Estimates, from a fitted model

For each compound: ML-estimated enthalpy of formation [eV/atom]; ML-estimated average volume per atom [Å³]; ML-estimated shear modulus G [GPa]; ML-estimated coefficient of thermal conductivity [W/(cm K)]
NBr: 0.23 28 4.25 0.0203
LiAu: -0.48 15.1 22.8 0.90
Ni2CrSn: -0.18 13.6 44.3 0.174
Li8N2O: -0.85 9.8 43.2 0.0424
BiSe0.7S0.3I: -0.37 31 11.8 0.0058
SnO3: -1.18 12.4 54 0.104
SbIO: -0.93 25 15.2 0.0151
CaMn2: 0.02 19.8 32.7 0.0492
Tb4OsO8: -3.25 13.2 74 0.0234
S2Te: 0.00 26 11.8 0.0179
CuP: -0.13 15.1 45.2 0.180
Tm0.12Dy0.88Al2: -0.54 20 58 0.149
K2Mn2O3: -1.85 16.2 25.9 0.0267
Ag2MgBr4: -1.04 26 8.7 0.00362
ZnMg2: -0.09 19.3 25.2 0.62
TeSeO5: -0.94 14.5 24.2 0.0332